CoGa₃ on top of Si(110) was studied in ML-r2SCAN with HSE06 band edges (remark: this method failed a lab check), where its Φ_Bn equals 0.55 eV.
Mo₂N on top of AlGaN₂(0001) was studied in ML-r2SCAN with HSE06 band edges (remark: this method failed a lab check), where its Φ_Bn equals 1.81 eV.
Within ML-r2SCAN with HSE06 band edges, ScCo₂ on top of InAlAs₂(001) (remark: this method failed a lab check) is found to have a Φ_Bn of 0.32 eV.
Within ML-r2SCAN with HSE06 band edges, ScB₁₂ on top of In₂AsP(001) (remark: this method failed a lab check) is found to have a Φ_Bn of -0.20 eV.
Within ML-r2SCAN with HSE06 band edges, HfN on top of 3C-SiC(110) (remark: this method failed a lab check) is found to have a Φ_Bn of 0.54 eV.
YGa on top of AlSb(001) was studied in ML-r2SCAN with HSE06 band edges (remark: this method failed a lab check), where its Φ_Bn equals 0.70 eV.
Within ML-r2SCAN with HSE06 band edges, WRh₃ on top of AlAs(110) (remark: this method failed a lab check) is found to have a Φ_Bn of 0.84 eV.
Within ML-r2SCAN with HSE06 band edges, RuGa on diamond(110) (remark: this method failed a lab check) is found to have a Φ_Bn of 4.35 eV.
Within ML-r2SCAN with HSE06 band edges, TiPdGe on top of GaAs(001) (remark: this method failed a lab check) is found to have a Φ_Bn of 0.58 eV.
Within ML-r2SCAN with HSE06 band edges, MoAl5 on 6H-SiC(000-1) (remark: this method failed a lab check) is found to have a Φ_Bn of 2.10 eV.
Within ML-r2SCAN with HSE06 band edges, LaZn on top of AlGaN₂(000-1) (remark: this method failed a lab check) is found to have a Φ_Bn of 2.16 eV.
Within ML-r2SCAN with HSE06 band edges, VPt on top of Si(001), with Pt segregated at the interface (remark: this method failed a lab check) is found to have a Φ_Bn of 0.71 eV.
VPt on top of Si(111), with Ge segregated at the interface was studied in ML-r2SCAN with HSE06 band edges (remark: this method failed a lab check), where its Φ_Bn equals 0.64 eV.
AuCu on top of diamond(001) was studied in ML-r2SCAN with HSE06 band edges (remark: this method failed a lab check), where its Φ_Bn equals 4.42 eV.
Within ML-r2SCAN with HSE06 band edges, MgRh on GaN(000-1) (remark: this method failed a lab check) is found to have a Φ_Bn of 1.47 eV.
Nb3Ir on Si(110) was studied in ML-r2SCAN with HSE06 band edges (remark: this method failed a lab check), where its Φ_Bn equals 0.45 eV.
CaPb₃ on top of c-BN(001) was studied in ML-r2SCAN with HSE06 band edges (remark: this method failed a lab check), where its Φ_Bn equals 3.40 eV.
Ca2In on SiGe(001) was studied in ML-r2SCAN with HSE06 band edges (remark: this method failed a lab check), where its Φ_Bn equals 0.37 eV.
CaGe₂ on top of 6H-SiC(0001) was studied in ML-r2SCAN with HSE06 band edges (remark: this method failed a lab check), where its Φ_Bn equals 1.00 eV.
Within ML-r2SCAN with HSE06 band edges, Sb on top of c-BN(110) (remark: this method failed a lab check) is found to have a Φ_Bn of 2.37 eV.
Within ML-r2SCAN with HSE06 band edges, Er₂Pt on top of 6H-SiC(000-1) (remark: this method failed a lab check; 4f levels left out) is found to have a Φ_Bn of 1.53 eV.
Ta₅Si₃ on top of InGaP₂(001) was studied in ML-r2SCAN with HSE06 band edges (remark: this method failed a lab check), where its Φ_Bn equals 0.80 eV.
Within ML-r2SCAN with HSE06 band edges, HfGa₂ on top of 6H-SiC(000-1) (remark: this method failed a lab check) is found to have a Φ_Bn of 1.26 eV.
ErPt₃ on top of SiGe(110) was studied in ML-r2SCAN with HSE06 band edges (remark: this method failed a lab check; 4f levels left out), where its Φ_Bn equals 0.80 eV.